Surrogate-model predictions

When YbSi2(11-20) [P6/mmm] deposited on YSi(001) [Cmcm] is calculated with ML-estimated r²SCAN+rVV10, the work of separation (WoS) is 1.53 J/m2.
We ran ML-estimated r²SCAN+rVV10 on F-43m GaSb(110) on P21/m HfSe3(001) and found that its work of separation (WoS) is 0.22 J/m2.
When KMgH3(100) [Pm-3m] deposited on Cu3TaS4(100) [P-43m] is calculated with ML-estimated r²SCAN+rVV10, the work of separation (WoS) is 0.76 J/m2.
When KErS2(10-14) [R-3m] deposited on Ba2SnO4(001) [I4/mmm] is calculated with ML-estimated r²SCAN+rVV10, the work of separation (WoS) is 0.96 J/m2.
When TiAl(001) [P4/mmm] deposited on HfC(100) [Fm-3m] is calculated with ML-estimated r²SCAN+rVV10, the work of separation (WoS) is 3.44 J/m2.
We ran ML-estimated r²SCAN+rVV10 on W(100) [Pm-3n] deposited on GeAsSe(001) [Pnna] (remark: this method failed a lab check: work of separation) and found that its work of separation (WoS) is 2.64 J/m2.
When Pm-3m TiRu(111) on P63mc ZnO(10-10) is calculated with ML-estimated r²SCAN+rVV10 (remark: this method failed a lab check: work of separation), the work of separation (WoS) is 2.79 J/m2.
When Cc Cu2SiSe3(010) on R-3c CaCO3(10-14) is calculated with ML-estimated r²SCAN+rVV10, the work of separation (WoS) is 0.49 J/m2.
We ran ML-estimated r²SCAN+rVV10 on Ti(0001) [P63/mmc] deposited on Mo3Ge(111) [Pm-3n] and found that its work of separation (WoS) is 4.99 J/m2.
We ran ML-estimated r²SCAN+rVV10 on Mg(0001) on a Ni2Si(101) (Co2Si structure) substrate (remark: this method has passed no lab check, and failed one on pairs that react) and found that its interfacial cleavage energy is 2.52 J/m2.
When RuAl(110) on Co-ended CoSi(111) (FeSi structure) is calculated with ML-estimated r²SCAN+rVV10 (remark: this method has passed no lab check, and failed one on pairs that react), the interfacial cleavage energy is 3.78 J/m2.
We ran ML-estimated r²SCAN+rVV10 on Co2MnGe(100) [Fm-3m] deposited on MgO(100) [Fm-3m] (remark: this method failed a lab check: work of separation) and found that its work of separation (WoS) is 1.95 J/m2.
When Fm-3m YB12(110) on F-43m NbRuSb(110) is calculated with ML-estimated r²SCAN+rVV10 (remark: this method failed a lab check: work of separation), the work of separation (WoS) is 3.32 J/m2.
When LiTaO3(11-20) [R3c] deposited on TlF3(010) [Pnma] is calculated with ML-estimated r²SCAN+rVV10, the work of separation (WoS) is 1.94 J/m2.
When Zn(0001) on a Li2CO3(001) (zabuyelite structure) substrate is calculated with ML-estimated r²SCAN+rVV10 (remark: this method failed a lab check: a work of adhesion's change between two substrates), the interfacial cleavage energy is 0.28 J/m2.
We ran ML-estimated r²SCAN+rVV10 on CoSi2(111) [Fm-3m] deposited on YNiBi(100) [F-43m] (remark: this method failed a lab check: work of separation) and found that its work of separation (WoS) is 2.4 J/m2.
When TiN(100) [Fm-3m] deposited on LaZn5(10-10) [P6/mmm] is calculated with ML-estimated r²SCAN+rVV10, the work of separation (WoS) is 1.28 J/m2.
We ran ML-estimated r²SCAN+rVV10 on AuZn(110) [Pm-3m] deposited on MoSi2(110) [I4/mmm] and found that its work of separation (WoS) is 2.59 J/m2.
When P-6m2 WC(10-10) on I4/m Ti5Se4(100) is calculated with ML-estimated r²SCAN+rVV10, the work of separation (WoS) is 1.31 J/m2.
When NbIr(100) [P4/mmm] deposited on LaRu2(100) [Fd-3m] is calculated with ML-estimated r²SCAN+rVV10, the work of separation (WoS) is 4 J/m2.
We ran ML-estimated r²SCAN+rVV10 on TaAs2(10-1) [C2/m] deposited on Ni(100) [Fm-3m] and found that its work of separation (WoS) is 2.99 J/m2.
We ran ML-estimated r²SCAN+rVV10 on Te2SO7(110) [Pmn21] deposited on RuSb2(010) [Pnnm] and found that its work of separation (WoS) is 0.5 J/m2.
When WC(11-20) [P-6m2] deposited on NiB(010) [Cmcm] is calculated with ML-estimated r²SCAN+rVV10, the work of separation (WoS) is 4.13 J/m2.
We ran ML-estimated r²SCAN+rVV10 on LaMg(100) [Pm-3m] deposited on NaHoS2(10-14) [R-3m] (remark: this method failed a lab check: work of separation) and found that its work of separation (WoS) is 1.38 J/m2.
We ran ML-estimated r²SCAN+rVV10 on Fm-3m LaH2(111) on I4/mmm Pt2Si(112) and found that its work of separation (WoS) is 2.62 J/m2.
We ran ML-estimated r²SCAN+rVV10 on GaP(100) [F-43m] deposited on PbF2(110) [Fm-3m] and found that its work of separation (WoS) is 0.62 J/m2.
When Pm-3m HoTl(100) on Fm-3m Yb(111) is calculated with ML-estimated r²SCAN+rVV10, the work of separation (WoS) is 2 J/m2.
When CoAl(110) [Pm-3m] deposited on PbClF(001) [P4/nmm] is calculated with ML-estimated r²SCAN+rVV10 (remark: this method failed a lab check: work of separation), the work of separation (WoS) is 0.52 J/m2.
When MoB2(01-12) [R-3m] deposited on Ir(100) [Fm-3m] is calculated with ML-estimated r²SCAN+rVV10, the work of separation (WoS) is 5.03 J/m2.
We ran ML-estimated r²SCAN+rVV10 on Ag3Sn(100) [Pmmn] deposited on HoHg(110) [Pm-3m] and found that its work of separation (WoS) is 1.94 J/m2.
When InSe(0001) [R3m] deposited on Ba2ZnBi2(110) [Ibam] is calculated with ML-estimated r²SCAN+rVV10, the work of separation (WoS) is 0.37 J/m2.
We ran ML-estimated r²SCAN+rVV10 on F-43m NiMnSb(111) on R-3m Bi2GeTe4(0001) (remark: this method failed a lab check: work of separation) and found that its work of separation (WoS) is 1.47 J/m2.